Calculated results with some random noise added

Within approximate r2SCAN, migration of the Sb_Si–V_Si pair in 3C-SiC (q=+1, unpaired electrons: 2) is found to have a migration barrier (in all three dimensions) of 5.62 eV.